Output of a DFT surrogate:

| Formula | Symmetry | Theory | r2SCAN-calculated gap in the absence of spin-orbit effects [eV] |
|---|---|---|---|
| Cs3Ba8Na2Sb2As5 | P4/mmm, No. 123 | ML-r²SCAN | 0.71 |
| AgSbAl2S6 | C2/c, No. 15 | ML-r²SCAN | 0.79 |
| ordered Rb1.5K0.5RuO4 | P-3m1, No. 164 | ML-r²SCAN | 1.39 |
| Na4Ga4Te3Se3S2 | P21/m | ML-r²SCAN | 2.09 |